Machine-learning estimates, not calculations

ML-HSE06 predicts that the K–W complex (Kᵢ–W_Hf) in o-HfO₂ (space group Pca2₁, #29) has an association energy (W_Hf⁻⁴ + Kᵢ⁻¹ ⇌ (W_Hf-Kᵢ)⁻⁵, positive means attraction) of 1.61 eV.

ML-estimated HSE06 predicts that the Pd–Ga complex (Pd_Si–Ga_Si) in 3C-SiC (space group F4̄3m, #216) has an association energy (Ga_Si⁻¹ + Pd_Si⁺¹ ⇌ (Ga_Si-Pd_Si)⁰, positive means attraction) of 0.46 eV.